These calculated values have been blurred a little, so none is exact

Crystal & Space group & System & Functional & Remark & Result \\
\hline
polar orthorhombic HfO2 & - & Ta at a site normally held by Hf directly beside the La_Hf substitutional defect & approximate HSE06 & some electrons of La_Hf–Ta_Hf(-4) may be the host's own; La_Hf–Ta_Hf(-4) may not be converged; some electrons of La_Hf–Ta_Hf(-5) may be the host's own; La_Hf–Ta_Hf(-5) may not be converged & transition level for -4/-5 relative to the VBM 5.3 eV \\
wurtzite GaN & - & Fe-on-Ga substitution paired with Li substituting for Ga at nearest-neighbour distance & approximate HSE06 & - & position of the 0/-1 level above the VBM 0.15 eV \\
hexagonal La2O3 & - & 1NN complex of the Zr-on-La substitution with a single F atom replacing O & approximate HSE06 & - & location of ε(0/-1) above the valence band edge 5.09 eV \\
4H-SiC & P63mc & B_C-Sc_Si pair & approximate HSE06 & B_C–Sc_Si(+3) can rearrange into a lower defect; B_C–Sc_Si(+3) has rearranged away from the named sites; B_C–Sc_Si can rearrange into a lower defect & position of the +3/0 level above the VBM -0.11 eV \\
Hf0.5Zr0.5O2 in hafnia's polar orthorhombic form, with Hf and Zr in alternate (001) planes & - & complex of substitutional aluminum on the zirconium sublattice and a lanthanum atom occupying a zirconium site & approximate HSE06 & the host may rearrange around Al_Zr–La_Zr(0) & thermodynamic charge transition level (0/-2) from the valence band 1.81 eV \\
monoclinic ZrO2 & - & Si on the Zr site & approximate HSE06 & some electrons of Si_Zr(-2) may be the host's own & location of ε(-1/-2) above the valence band edge 4.74 eV \\